* Dy2O2Se in P-3m1, (01-11) surface, from the bulk band edges: ML-DFT-r2SCAN (remark: 4f levels left out) ionization energy 5.19 eV
* Ga3Tl2Li3Cs4F18 in Immm, no. 71, (103) slab: ML-DFT-r2SCAN specific surface energy 0.36 J/m^2
* ScTaCo2Bi2 in Pmn21: ML-DFT-r2SCAN electronic dielectric permittivity εel (r2SCAN meta-GGA) 20.2
* CaSrGe2O6 in Pmn21, no. 31, (011) slab: ML-DFT-r2SCAN specific surface energy 1.13 J/m^2
* La2CaSrBaSe6 in R-3, no. 148, (10-11) slab: an ML model of the study of adsorption in HSE06 (starting from r2SCAN+rVV10's structures) energy of adsorption of CO from the Heyd–Scuseria–Ernzerhof (HSE06) functional -0.43 eV
* LuZn2AgTe4 in I-42m, no. 121, Lu(Zn) center: ML-DFT-HSE06 (remark: further charges may be stable) (+/0) defect level above the top of the valence band 1.92 eV
* CuNi9Ta2 in P4/mmm, no. 123: ML-DFT-r2SCAN intraband plasma frequency 2.46 eV
* SrAl2Te4 in P4/nbm, Te vacancy, in the growth that favours it most: ML-r2SCAN+rVV10 with HSE06 band edges (remark: further charges may be stable) formation energy with the Fermi level at midgap 2.05 eV
* Ni4Cu2Mg3Hf3 in Cm, no. 8: ML-DFT-PBEsol bulk resistivity at room temperature 30.2 μΩ·cm
* K2CuNbS4 in Fddd, (311) surface, from the bulk band edges: ML-DFT-HSE06 ionization energy 5.68 eV
* 1L-PtTe2 supported on Cd(10-10): ML-r2SCAN+rVV10 with HSE06 band edges (remark: this method failed a lab check) Schottky barrier height for electrons 0.66 eV
* CsCl-type TlCl(100)/orthorhombic GeS(100) interface: ML-r2SCAN+rVV10 with HSE06 band edges valence band offset Ev(film) − Ev(substrate) -0.22 eV
* YGeTaO6 in P312, no. 149: ML-DFT-r2SCAN (remark: without LO-TO splitting) maximum zone-center phonon frequency (no LO-TO splitting) 758 1/cm
* In0.25Al0.25Ga0.5P/AlGaAs (56.25% Al) heterojunction grown on AlP(001): ML-HSE06+SOC (remark: this method failed a lab check) valence band offset Ev(first layer) − Ev(second layer) -0.41 eV
* PtPbSe3 in R-3, no. 148, H(i) center, in the growth regime where the defect forms most readily: ML-r2SCAN+rVV10 with HSE06 band edges (remark: further charges may be stable) formation energy with the Fermi level at midgap 1.21 eV
* Pnma YScO3(001) on R-3m LiRhO2(10-14): ML-r2SCAN+rVV10 (remark: this method failed a lab check) work of separation 1.95 J/m^2
* cubic Laves phase HfMo2(100) on α-Al(111): ML-r2SCAN+rVV10 (remark: this method failed a lab check) work of separation 4.11 J/m^2
* InAlAs (81.25% In)/InAlP (75% In) heterojunction grown on GaSb(001): ML-HSE06+SOC (remark: this method failed a lab check) conduction band offset Ec(second layer) − Ec(first layer) 0.50 eV
* MnRbBr3 in P-3, no. 147: ML-DFT-HSE06 optical dielectric constant 3.16
* AlCd2Ca4NaS8 in C2/m, no. 12: ML-DFT-r2SCAN electronic dielectric permittivity εel (r2SCAN meta-GGA) 5.07
* AlPb in contact with a-Al2O3, with 7 O/nm² at the interface: ML-DFT-r2SCAN (remark: a learned potential made the glass; this method failed a lab check) gate electrode EWF 4.25 eV
* Sn6Rb3GeS16 in Pbam, no. 55: ML-r2SCAN+rVV10 effective mass of electrons 1.32 m_e
* MgAg2Rb2I6 in P21/m, no. 11: ML-r2SCAN+rVV10 G-modulus 6.7 GPa
* Ni12Cu3Sc6Mg11O34 in P1, no. 1: ML-DFT-r2SCAN (remark: without LO-TO splitting) maximum zone-center phonon frequency (no LO-TO splitting) 630 1/cm